the a-SiO<sub>2</sub>/a-HfO<sub>2</sub> interface with Mg–Po oxide interlayer (cation ratio 50:50, total cation dose 10.9×10¹⁴ cm⁻²) was studied in ML-r2SCAN (remark: a learned potential made the glass; this method failed a lab check; the HfO2 is largely crystalline), where its ΔVt equals -0.691 V. Within ML-r2SCAN, amorphous SiO2/HfO2 with an oxide layer of 75% Mo and 25% Na (remark: a learned potential made the glass; this method failed a lab check; the HfO2 is largely crystalline) is found to have a ΔVt of -0.757 V. Within ML-r2SCAN, an amorphous SiO<sub>2</sub>/HfO<sub>2</sub> gate stack with 50% Ce–50% Po oxide dipole layer (remark: a learned potential made the glass; this method failed a lab check; the HfO2 is largely crystalline) is found to have a ΔVt of -0.709 V. amorphous SiO2/HfO2 with an oxide layer of 75% Ba and 25% Ra was studied in ML-r2SCAN (remark: a learned potential made the glass; this method failed a lab check; the HfO2 is largely crystalline), where its ΔVt equals -1.321 V. an amorphous SiO<sub>2</sub>/HfO<sub>2</sub> gate stack with 50% Mo–50% Tm oxide dipole layer was studied in ML-r2SCAN (remark: a learned potential made the glass; this method failed a lab check; the HfO2 is largely crystalline), where its ΔVt equals -0.130 V. Within ML-r2SCAN, amorphous SiO2/HfO2 with an oxide layer of 50% Nb and 50% La (remark: a learned potential made the glass; this method failed a lab check; the HfO2 is largely crystalline) is found to have a ΔVt of -0.374 V. an amorphous SiO<sub>2</sub>/HfO<sub>2</sub> gate stack with 50% Al–50% Lu oxide dipole layer was studied in ML-r2SCAN (remark: a learned potential made the glass; this method failed a lab check; the HfO2 is largely crystalline), where its ΔVt equals -0.091 V. Within ML-r2SCAN, amorphous SiO2/HfO2 with an oxide layer of 75% Cs and 25% Sr (remark: a learned potential made the glass; this method failed a lab check; the HfO2 is largely crystalline) is found to have a ΔVt of -2.056 V.